compound & symmetry & functional & result \\
\hline
tetragonal intermetallic La$_2$PtAu$_3$In$_4$ & P-4m2 & ML-r²SCAN & ε$_2$ at 1.5 eV excluding the intraband (Drude) term 19.5 \\
monoclinic NaAu(IO$_3$)$_4$ & C2 & ML-r²SCAN & B/G 1.65 \\